ML estimates for real and hypothetical materials:

Hf3ZrTi4N3 (space group #225) by ML-hybrid DFT (HSE06) -> estimated band gap 0.0 eV
amorphous Ge59Te25Se16 by ML-r²SCAN+rVV10 (remark: a learned potential made the glass) -> formation energy 0.0 eV/atom
non-crystalline Al21.4Si17.5O48.8N12.2 by ML-DFT (r2SCAN) (remark: a learned potential made the glass) -> estimated gap with tail states 3.6 eV
crystalline Rh3Pt on amorphous HfSiO4 with 2 O/nm² between them by ML-DFT (r2SCAN) (remark: a learned potential made the glass) -> unrelaxed work of separation 0.9 J/m²
Tm3Au3Bi4 (space group I-43d) by ML-r²SCAN, quasi-harmonic to first order -> mean linear thermal expansion at 300 K by r2SCAN 15 10⁻⁶/K
TiRuRhSn (space group #97) by ML-DFT (r2SCAN) -> bulk modulus 210 GPa
ordered Hf0.5Zr0.5Pt3 (space group #123) by ML-DFT (r2SCAN) -> energy of formation -1.1 eV/atom
BiMo2O7F (space group #2) by ML-r²SCAN+rVV10 -> bulk modulus 56 GPa
La3BeGaTe7 (space group #173) by ML-hybrid DFT (HSE06) -> estimated band gap 1.5 eV
interface of BaHf0.75Ti0.25O3 with SrSnO3, coherently strained to (001)-oriented AgSbO3 by an ML model of a dielectric-dependent hybrid+SOC (remark: this method failed a lab check) -> hole barrier from the first layer into the second 0.6 eV
Sc4ThN5 (space group #166) by ML-DFT (r2SCAN) -> estimated band gap 0.0 eV
interface of PbTiO3 with NaNb0.75Sb0.25O3, coherently strained to (001)-oriented K0.5Ag0.5TaO3 by an ML model of a dielectric-dependent hybrid+SOC (remark: this method failed a lab check) -> hole barrier from the first layer into the second 1.3 eV